At the ML-r2SCAN+rVV10 with HSE06 band edges level, a film of hexagonal TaB2(0001) on α-GaGeTe(0001) (remark: this method failed a lab check) shows an n-type barrier height of 0.5 eV. According to ML-r2SCAN+rVV10 with HSE06 band edges, a film of hexagonal Zn(0001) on monoclinic Cu2SiSe3(010) (remark: this method failed a lab check) has an n-type barrier height of 0.7 eV. At the ML-r2SCAN+rVV10 with HSE06 band edges level, a film of C15 NdPt2(111) on orthorhombic Ag2SeO4(011) (remark: this method failed a lab check; 4f levels left out) shows an n-type barrier height of -0.1 eV. According to ML-r2SCAN+rVV10 with HSE06 band edges, a film of cubic ScPt(110) on trigonal SnS2(0001) (remark: this method failed a lab check) has an n-type barrier height of 0.5 eV. According to ML-r2SCAN+rVV10 with HSE06 band edges, Fm-3m GdSb(100) on Fm-3m PbSe(100) (remark: this method failed a lab check; 4f levels left out) has an n-type barrier height of -0.2 eV. At the ML-r2SCAN+rVV10 with HSE06 band edges level, a film of bcc Mo(100) on triclinic HfZrO4(101) [baddeleyite (-101)], fit 2 (remark: this method failed a lab check) shows an n-type barrier height of 1.3 eV. At the ML-r2SCAN+rVV10 with HSE06 band edges level, a film of hexagonal TaB2(10-11) on cubic La2O3(110) (remark: this method failed a lab check) shows an n-type barrier height of 1.6 eV. At the ML-r2SCAN+rVV10 with HSE06 band edges level, a film of hexagonal NbB2(10-11) on orthorhombic ZnSiN2(100) (remark: this method failed a lab check) shows an n-type barrier height of 2.3 eV. At the ML-r2SCAN+rVV10 with HSE06 band edges level, C2/m CuAl(10-1) on F-43m BN(100), fit 2 (remark: this method failed a lab check) shows an n-type barrier height of 3.0 eV. According to ML-r2SCAN+rVV10 with HSE06 band edges, Cmcm TaB(010) on Fm-3m Li3Sb(111) (remark: this method failed a lab check) has an n-type barrier height of 0.2 eV. At the ML-r2SCAN+rVV10 with HSE06 band edges level, a film of cubic Fe(110) on rock-salt MgO(100) (remark: this method failed a lab check) shows an n-type barrier height of 3.2 eV. According to ML-r2SCAN+rVV10 with HSE06 band edges, a film of fcc Ag(110) on orthorhombic Sb2S3(100) (remark: this method failed a lab check) has an n-type barrier height of 0.4 eV. According to ML-r2SCAN+rVV10 with HSE06 band edges, a film of fcc Pd(111) on rhombohedral RbSmSe2(10-14) (remark: this method failed a lab check; 4f levels left out) has an n-type barrier height of 1.0 eV. At the ML-r2SCAN+rVV10 with HSE06 band edges level, a film of Heusler Co2FeGa(110) on cubic CaO(100) (remark: this method failed a lab check) shows an n-type barrier height of 2.6 eV. According to ML-r2SCAN+rVV10 with HSE06 band edges, a film of delafossite PtCoO2(11-20) on tetragonal AgLaOS(102) (remark: this method failed a lab check) has an n-type barrier height of 1.2 eV. According to ML-r2SCAN+rVV10 with HSE06 band edges, Pnma Ru2Si(001) on P63/mmc MgMoN2(0001), fit 3 (remark: this method failed a lab check) has an n-type barrier height of 1.5 eV.